# Approximate values from a learned model for real and hypothetical materials (not simulated directly)

Crystal & Space group & Theory & Remark & Result \\
\hline
amorphous Co₈₃Zr₁₁B₆ alloy (at.%) & - & ML-r²SCAN & a learned potential made the glass & formation energy 0.01 eV/atom \\
Pnma GeS(100) on Im-3m Mo(100) & - & ML-r²SCAN+rVV10 & this method failed a lab check & work of separation 3.05 J/m² \\
CaSn₂Ir₂O₇·H₂O & Aea2, no. 41 & ML-r²SCAN & - & static dielectric constant 14.9 \\
Mn₆O₇F₅ & Cm, no. 8 & ML-r²SCAN+U & - & mean electron effective mass 3.1 electron masses \\
La₂Mo₃CuGe₄ & P4̄m2, no. 115 & ML-r²SCAN & - & formation energy -0.41 eV per atom \\
Li3Mg3VSe2S5 & P-43m & ML-HSE & - & predicted band gap 2.24 eV \\
K₂CoO₃ & Cmce, no. 64 & ML-r²SCAN & without LO-TO splitting & highest zone-center phonon frequency 749 cm⁻¹ \\
NaSeH (210) surface & Pcca, no. 54 & ML-r²SCAN+rVV10 & - & ionization potential 5.29 eV \\